SrMg$_2$As$_2$(0001) with an AuSn$_4$(001) overlayer, lattice match 3
functional: ML-r2SCAN+rVV10 with HSE06 band edges
remark: this method failed a lab check
barrier height Φ$_{Bn}$: 1.09 eV

trigonal SiO$_2$(10$\bar{1}$0) with a Ti(10$\bar{1}$1) overlayer
functional: ML-r2SCAN+rVV10 with HSE06 band edges
remark: this method failed a lab check
barrier height Φ$_{Bn}$: 2.41 eV

Mg$_4$Nb$_2$O$_9$(0001) with a ThP(100) overlayer
functional: ML-r2SCAN+rVV10 with HSE06 band edges
remark: this method failed a lab check
barrier height Φ$_{Bn}$: 0.53 eV

P4/mmm FeNi(001) on R-3c CaCO3(10-11)
functional: ML-r2SCAN+rVV10 with HSE06 band edges
remark: this method failed a lab check
barrier height Φ$_{Bn}$: 2.82 eV